ML-r2SCAN+rVV10 gives the (0001) face of trigonal CdSc₂S₄ [No. 164] an ionization potential (IP) of 6.82 eV.

ML-r2SCAN+rVV10 gives the (0 0 1) face of orthorhombic Ca₂SrSb₂ [No. 62] an ionization potential (IP) of 3.34 eV.

ML-DFT (r2SCAN) predicts that the (1 0 1̄) face of monoclinic PtMgV₂O₈ [No. 12] has an ionization potential (IP) of 7.59 eV.

ML-r2SCAN+rVV10 gives the (0 1 1) face of orthorhombic lanthanum(III) telluride [No. 71] an ionization potential (IP) of 5.52 eV.

ML-DFT (r2SCAN) gives the (0 0 1) face of monoclinic Cs₈ZrMo₆O₂₄ [No. 12] an ionization potential (IP) of 6.37 eV.

ML-r2SCAN+rVV10 gives the (1 1 0) face of tetragonal Cu₂CaSnSe₄ [No. 121] an ionization potential (IP) of 5.23 eV.

ML-DFT (r2SCAN) predicts that the (1 1 0) face of orthorhombic KMg₂ReN₄ [No. 31] has an ionization potential (IP) of 3.56 eV.

ML-DFT (r2SCAN) gives the (1 0 1̄) face of monoclinic cadmium orthovanadate [No. 4] an ionization potential (IP) of 7.18 eV.

ML-DFT (r2SCAN) predicts that the (0 1 0) face of monoclinic Ga₅P₃Se₃ [No. 8] has an ionization potential (IP) of 5.67 eV.

ML-DFT (r2SCAN) gives the (1 1 1̄) face of monoclinic CuGaOS [No. 14] an ionization potential (IP) of 5.09 eV.

ML-r2SCAN+rVV10 predicts that the (1 2 2) face of tetragonal copper(I) iodide [No. 84] has an ionization potential (IP) of 5.14 eV.

ML-DFT (r2SCAN) gives the (1 1 1) face of orthorhombic Cd₃NiHg₂F₁₂ [No. 68] an ionization potential (IP) of 7.45 eV.